Estimates from a network trained on simulations for real and hypothetical materials

* Zn3Sc2Se6 in R3, Se on Sc's site: ML-HSE06 hybrid DFT (remark: further charges may be stable) transition level above valence band (0/-1) 0.98 eV
* In₃₁RuO₃₂ in #107: ML-r2SCAN meta-GGA energy of formation -1.48 eV/atom
* Mo7MnB16 in Pmma, (001) surface: an ML model of the study of adsorption in HSE06 (starting from r²SCAN's structures) adsorption energy of S by HSE06 -1.78 eV
* Hg₄NiO₅ in #12: ML-r²SCAN+U hole mass 1.51 m_e
* two-layer TiSeTe slab: ML-r²SCAN+rVV10 (remark: this method failed a lab check) work of separation 0.338 J/m²
* ordered Zn₁.₅Cd₀.₅Te₀.₂₅S₀.₇₅P₂ in #129, at 300 K: ML-r²SCAN+rVV10 isotopically pure lattice thermal conductivity 4.9 W/(m K)
* AuMg gate on Al₂O₃: ML-r2SCAN meta-GGA (remark: a learned potential made the glass; this method failed a lab check) effective work function 3.60 eV
* (0001) Cu₃InO₃ surface in #194: ML-r2SCAN meta-GGA ionization energy 4.93 eV
* MgBe₄Te₅ in #43: ML-r²SCAN, quasi-harmonic to first order mean linear thermal expansion at 300 K by r2SCAN 8.1 10⁻⁶/K
* LiBr in F-43m: ML-r2SCAN meta-GGA bulk modulus 20.8 GPa
* Zn₂MnSe₃ in #9, Zn on the Mn site (Zn(Mn)): ML-HSE06 hybrid DFT (remark: further charges may be stable) transition level above valence band (0/-1) 2.73 eV
* NiSi₂ (110)/1L α-In₂Se₃ (tetrahedral In down): ML-r²SCAN+rVV10 unrelaxed work of separation 0.33 J/m²
* VH₂ (111) [Fm-3m]/Ba₂SnO₄ (001) [I4/mmm]: ML-r²SCAN+rVV10 (remark: this method failed a lab check) work of separation 0.59 J/m²
* Ba₂TeSe₄ in #11: ML-HSE06 hybrid DFT electronic permittivity 7.11
* BaAg₇MnV₇F₄₈ in #2: ML-HSE06 hybrid DFT predicted band gap 1.45 eV
* Nb₃Sn (110) [Pm-3n]/Si₂CN₄ (100) [Aea2]: ML-r²SCAN+rVV10 (remark: this method failed a lab check) work of separation 2.73 J/m²
* La₃S₄ contact to F-terminated diamond (111): ML-r2SCAN meta-GGA interface energy -4.82 J/m²
* CoGe7 in P-43m: ML-r2SCAN meta-GGA energy of formation 0.12 eV/atom
* Ca₂PdSn(SO₄)₆ in #146: ML-r2SCAN meta-GGA mean electron mass 22.0 m_e
* LaPt₄In in #216: ML-r2SCAN meta-GGA predicted band gap 0.00 eV
* AuF₃ in #167: ML-HSE06 hybrid DFT predicted band gap 1.46 eV
* BaBiNi₂O₆ in #123, neutral Bi vacancy (V(Bi)), Bi-rich: ML-r²SCAN+U defect formation energy 6.33 eV
* ScRu contact to Si (110), with Se segregation: ML-r2SCAN meta-GGA interface energy -0.87 J/m²
* a-Ge₃₇Si₁₁Se₅₂: ML-r²SCAN with HSE06's shift (remark: a learned potential made the glass; this method failed a lab check) predicted Tauc gap 1.08 eV
* VS₂/1L ZrS₃: ML-r²SCAN+rVV10 unrelaxed work of separation 0.29 J/m²
* Sr₄Sn₃Te₁₀ in #139: ML-r2SCAN meta-GGA mean linear thermal expansion at 300 K 18.1 ppm/K
* (11-20) CaAuZn₄Ge₂ surface in #156: ML-r2SCAN meta-GGA work function 4.19 eV
* Sr₃Mg₂Cu₂As₄ in #164, As-site C (C(As)): ML-r²SCAN with HSE06 band edges (remark: further charges may be stable) transition level above valence band (0/-1) 0.00 eV
* Sr₂Fe₂Sb in #15: ML-r²SCAN+rVV10 predicted band gap 0.00 eV
* Ta in Im-3m, dilute Mo solute: ML-r2SCAN meta-GGA heat of solution from its element -0.34 eV
* Ag3Pd3SbO8 in C2/m: ML-r2SCAN meta-GGA plasma frequency 1.01 eV
* Sc2Y3O6N in P4/mmm, temperature: 300: ML-r2SCAN meta-GGA mean lattice thermal conductivity with one isotope of each element at 300 K by the Boltzmann equation in r2SCAN 7.1 W/(m K)